Read every value below as a machine-learned estimate of what the stated method would give, not as a calculation or measurement. Some random noise has been added.

Evaluating the segregation energy (minimum dopant energy over interface sites minus its energy within the semiconductor) for an extra F atom between lattice sites at the interface of Si(110) with an overlayer of Er (remark: an idealized interface) with ML-predicted r2SCAN gives -2.65 eV.
With ML-predicted r2SCAN, the segregation energy (energy change on moving the dopant from inside the semiconductor to its most stable interface site) for Ta5Si3 on Si(111) with the Al_i defect at the interface (remark: an idealized interface) is about -2.3 eV.
If ML-predicted r2SCAN is used for one O atom in an interstitial position at the Si(111) face beneath a layer of V3Pd (remark: an idealized interface), the resulting segregation energy (dopant energy at the best interface site minus that inside the semiconductor) is -0.68 eV.
Q: What is the ML-predicted r2SCAN bulk-to-interface segregation energy for a single Mn interstitial at the boundary between SiGe(001) and a film of TiSi (remark: an idealized interface)? A: about -3.4 eV.
